Surrogate-model predictions for real and hypothetical materials (not simulated directly).

crystal; functional; remark; Young's modulus E [GPa]
amorphous La26As41Se33; ML-r²SCAN+rVV10; a learned potential made the glass; 40.2